Rough figures, taken from calculations and perturbed at random

crystal  system  theory  result
theta-alumina  Ga–N complex (Ga_Al–N_O)  approximate HSE06  (+/3+) transition level above the valence band 0.19 eV
aluminum nitride  Sc–Zr complex (Sc_Al–Zr_Al)  approximate HSE06  acceptor ionization energy (−/0) 4.76 eV